Approximate values from a learned model for materials that may not exist (not first-principles results).

* Sr₂CrPaO₆ (Fm-3m, #225): ML-r2SCAN density 6.65 g/cc
* PdCuSb₂ (P-3m1, #164): ML-r2SCAN density 8.53 g/cc
* La₄InCu₁₈Pd₉ (P4₂/m, #84): ML-r2SCAN density 9.2 g/cc
* Ba₂ScBr₇ (P2₁/c, #14): ML-r2SCAN+rVV10 density 4.65 g/cc
* Mg₃Co₂Si₃ (P6₃/mcm, #193): ML-r2SCAN density 3.92 g/cc
* La₂MgGa₃Al₄ (P-4m2, #115): ML-r2SCAN density 4.90 g/cc
* Cr₆RhPt (Pm-3, #200): ML-r2SCAN density 9.3 g/cc
* NaZn₈GaSe₂S₈ (P4mm, #99): ML-r2SCAN+rVV10 density 4.18 g/cc